crystal  space group  system  theory  remark  result
Co3Lu3O8  P4332  (110) surface  ML-r2SCAN  -  ionisation energy 4.24 eV
AuCaGaO$_{4}$  R3m  -  ML-r2SCAN  -  shear modulus 33.8 GPa
interface of potassium niobate with lanthanum aluminate on a (001) NaNbO$_{3}$ substrate  -  -  an ML model of a dielectric-dependent hybrid+SOC  this method failed a lab check  valence band lineup (KNbO$_{3}$ measured from LaAlO$_{3}$) -0.05 eV
In0.6875Ga0.3125As/In0.3125Al0.6875As0.375Sb0.625 on In0.625Al0.375As(001)  -  -  ML-HSE06+SOC  this method failed a lab check  conduction band lineup (In$_{0.3125}$Al$_{0.6875}$As$_{0.375}$Sb$_{0.625}$ measured from In$_{0.6875}$Ga$_{0.3125}$As) 1.15 eV
P42/nmc ZrO2(101) on Fm-3m NaH(100)  -  -  ML-r²SCAN+rVV10 with HSE06 band edges  -  valence band lineup (ZrO$_{2}$ measured from NaH) -1.51 eV
film of orthorhombic Ru$_{5}$Si$_{3}$(010) on scheelite calcium tungstate (001)  -  -  ML-r²SCAN+rVV10  this method failed a lab check  work of separation 0.87 J m⁻²
La$_{2}$ScY  P4/mmm  -  ML-r2SCAN  -  estimated energy gap 0.00 eV
NaPrS$_{2}$  C2/c  -  ML-r²SCAN+rVV10  -  E$_{f}$ -2.08 eV/atom
titanium dioxide (101) (rutile type)/cobalt aluminide (110) interface  -  -  ML-r²SCAN+rVV10 with HSE06 band edges  -  electron injection barrier 0.48 eV
BaF$_{8}$K$_{2}$Pu  I$\bar{4}$m2  -  ML-r2SCAN  -  shear modulus 19.1 GPa
Bi$_{2}$Br$_{9}$Rb$_{3}$  P$\bar{3}$m1  -  ML-r²SCAN and r²SCAN+rVV10  -  high-frequency relative permittivity 3.85
non-crystalline Si–Se–S (38 at.% Si, 24 at.% Se and 38 at.% S)  -  -  ML-r²SCAN+rVV10  a learned potential made the glass  E-modulus 16.1 GPa
Al$_{3}$Fe$_{2}$Si  Fd$\bar{3}$m  -  ML-r2SCAN  -  average linear thermal expansivity at room temperature 11.0 10⁻⁶/K
V6Si4Ni19Rh  C2/m  -  ML-r2SCAN  -  plasma energy ħω_p 1.80 eV
P6/mmm YSi2(11-20) on Pm-3m CsPbCl3(100), fit 3  -  -  ML-r²SCAN+rVV10 with HSE06 band edges  this method failed a lab check  electron injection barrier 0.40 eV
Al$_{12}$Ba$_{3}$Cs$_{8}$Mg$_{5}$Si$_{11}$  Fmmm  -  ML-r2SCAN  -  E$_{f}$ -0.22 eV/atom